Estimated by a model fitted to DFT

[ML-r2SCAN+rVV10] Fm-3m ZrC(100) on Fm-3m MgO(100) (remark: this method failed a lab check: work of separation): work of separation = 0.66 J m-2
[ML-r2SCAN+rVV10] Fm-3m Th(111) on Pm-3m TiTc(110): work of separation = 3.55 J m-2
[ML-r2SCAN+rVV10] SrGa4(101) (I4/mmm)/CoSn2(101) (I4/mcm) interface: work of separation = 1.48 J m-2
[ML-r2SCAN+rVV10] TiSi2(010) (Cmcm)/BiVO4(010) (Pbcn) interface (remark: this method failed a lab check: work of separation): work of separation = 2.13 J m-2
[ML-r2SCAN+rVV10] MoO2(−101)/Cd(0001) interface (remark: this method has passed no lab check, and failed one on pairs that react): work of separation = 0.63 J m-2
[ML-r2SCAN+rVV10] Nb(110) (Im-3m)/Sc3InN(110) (Pm-3m) interface: work of separation = 2.39 J m-2
[ML-r2SCAN+rVV10] MoB(001) (I41/amd)/LaPd3(100) (Pm-3m) interface: work of separation = 3.5 J m-2
[ML-r2SCAN+rVV10] Cu2SnTe3(010) (Imm2)/TiW(100) (Fd-3m) [bcc (100)] interface: work of separation = 2.65 J m-2
[ML-r2SCAN+rVV10] Si-terminated RuSi(111)/Pt(001) interface (remark: this method has passed no lab check, and failed one on pairs that react): work of separation = 4.57 J m-2
[ML-r2SCAN+rVV10] MnSb(10-11) (P63/mmc)/NbC(100) (Fm-3m) interface: work of separation = 1.58 J m-2
[ML-r2SCAN+rVV10] ZnCN2(110) (I-42d)/Ag2SeO4(011) (Fddd) interface: work of separation = 0.81 J m-2
[ML-r2SCAN+rVV10] P-3m1 PtTe2(0001) on Fm-3m TbN(100) (remark: this method failed a lab check: work of separation): work of separation = 0.66 J m-2